Estimated by a model fitted to DFT

compound & system & theory & migration barrier [eV] \\
\hline
fluorite-type NiSi2 & F atom at an interstitial site & estimated r2SCAN & 0.7 \\